crystal	space group	method	remark	result
SrFeCa	I41md	ML-r²SCAN+rVV10	-	plasma frequency 1.98 eV
amorphous Mg33Al29Fe21B17 oxide	-	ML-r²SCAN	a learned potential made the glass	static dielectric constant ε0 9.1
TiHf2Se4(20-1) surface	C2/m	ML-r²SCAN	-	specific surface energy 0.43 J m-2
CaIn2S4	Pbcn	ML-r²SCAN	-	effective mass of electrons 0.33 m_0
cubic YbHg (100) on cubic Dy2O3 (110)	-	ML-r²SCAN+rVV10	this method failed a lab check	ideal work of separation (W_sep) 1.62 J m-2
ZnPd2In	P63/mmc	ML-r²SCAN	-	shear modulus μ 31.9 GPa
BeP2O6(011) surface	P21/c	ML-r²SCAN	-	ionization potential 8.64 eV
non-crystalline silicon magnesium lanthanum oxynitride (Mg/(Si+Mg+La) = 0.26, La/(Si+Mg+La) = 0.12, N/(N+O) = 0.35)	-	ML-HSE06	a learned potential made the glass	predicted band gap including tail states 4.34 eV